ML-DFT (r2SCAN) gives Pd3GaO6 in Cmmm a cohesive energy per atom of 4.10 eV atom⁻¹.

ML-DFT (r2SCAN) predicts that Sn6Mg5Zn in Cmmm has a width of the hyperbolic frequency range of 0.000 eV.

ML-r2SCAN+rVV10 gives a hexagonal TaSi2(10-10)/cubic HoRh(110) stack a contact potential difference Φ(TaSi2) − Φ(HoRh) of 0.28 eV.

ML-r2SCAN+U predicts that Sr2Cr4NiO12 in Pbcn has an electron density-of-states effective mass of 11.0 mₑ.

ML-DFT (r2SCAN) predicts that Rh7Au3 in C2/m has an absorption cross section per unit volume of a small sphere in water from 400 to 700 nm of 9.4 μm²/μm³.

ML-r2SCAN+U predicts that Zn3MnCo8O16 in P-4m2 (at T = 300 K) has a frequency below which phonons contribute 50% of κL of 83.7 cm^-1.

ML-DFT (r2SCAN) gives Sc4IrPt2 in R-3m a CIE L* of 75.6.

ML-DFT (r2SCAN) gives V2Co3Ge in P63/mmc a μ0M of 0.861 T.

ML-DFT (r2SCAN) predicts that Ca2Au2Ge in C2/m has a lowest plasmon excitation energy of 11.4 eV.

ML-r2SCAN+rVV10 predicts that GaSn3Sb3 in P63/mmc has a density of states at the Fermi level of 0.400 per eV per atom.

ML-DFT (r2SCAN) gives TiNiSi in Pnma a density of states at the Fermi level of 0.135 per eV per atom.

ML-DFT (r2SCAN) predicts that Sm2ScSbO7 in Imma (at 300 K) has a median group velocity vg of the heat carriers of 3.37 km s⁻¹.